Estimates for ideal, clean interfaces

With surrogate r²SCAN+rVV10, we obtain for a film of cubic ScPt (111) on trigonal ZrTe2 (0001) a work of separation (WoS) of 1.33 J m-2.
Calculations on a film of monoclinic Nb2Se3 (10-1) on NaCl-type NaH (100) with surrogate r²SCAN+rVV10 (remark: this method failed a lab check: work of separation) yield a work of separation (WoS) of 0.59 J m-2.
Calculations on a film of orthorhombic Y4C5 (110) on cubic MgTe2 (100) with surrogate r²SCAN+rVV10 (remark: this method failed a lab check: work of separation) yield a work of separation (WoS) of 1.2 J m-2.
With surrogate r²SCAN+rVV10, we obtain for a film of orthorhombic YSi (010) on orthorhombic TiGe2 (001) a work of separation (WoS) of 2.18 J m-2.
Calculations on Nb(110) on Si-ended CoSi(111) (FeSi structure) with surrogate r²SCAN+rVV10 (remark: this method has passed no lab check, and failed one on pairs that react) yield an interfacial cleavage energy of 4.45 J m-2.
Calculations on a film of tetragonal Hf2Si (001) on hexagonal Nb4AlC3 (0001) with surrogate r²SCAN+rVV10 yield a work of separation (WoS) of 4.08 J m-2.
Calculations on Cmcm VB(010) on Fm-3m Pt(110) with surrogate r²SCAN+rVV10 yield a work of separation (WoS) of 5.51 J m-2.
Calculations on a film of tetragonal Ga2AsP (001) [zincblende (100)] on cubic Li2Te (111) with surrogate r²SCAN+rVV10 yield a work of separation (WoS) of 0.63 J m-2.
Calculations on a film of Cu3Au-type HfIr3 (110) on face-centered cubic Pd (110) with surrogate r²SCAN+rVV10 yield a work of separation (WoS) of 5.77 J m-2.
Calculations on a film of tetragonal TiAl3 (112) on orthorhombic HfSi2 (010) with surrogate r²SCAN+rVV10 yield a work of separation (WoS) of 3.63 J m-2.
With surrogate r²SCAN+rVV10, we obtain for a film of orthorhombic Pd3B (001) on tetragonal Pd4Se (110) a work of separation (WoS) of 3.28 J m-2.
With surrogate r²SCAN+rVV10, we obtain for a film of hexagonal NdGa2 (0001) on InSe (0001) (P-6m2) (remark: this method failed a lab check: work of separation) a work of separation (WoS) of 2.05 J m-2.
With surrogate r²SCAN+rVV10, we obtain for a film of hexagonal Nb2AlC (0001) on orthorhombic PtSi (101) a work of separation (WoS) of 4.45 J m-2.
Calculations on a film of hexagonal Mg (0001) on hexagonal CuS (0001) with surrogate r²SCAN+rVV10 yield a work of separation (WoS) of 1.68 J m-2.
Calculations on Pm-3m Pd3Sn(111) on P42/mnm TaO2(110) with surrogate r²SCAN+rVV10 yield a work of separation (WoS) of 1.5 J m-2.
With surrogate r²SCAN+rVV10, we obtain for P4132 Nb3Al2C(100) on I4/mcm Fe2B(001) a work of separation (WoS) of 4.19 J m-2.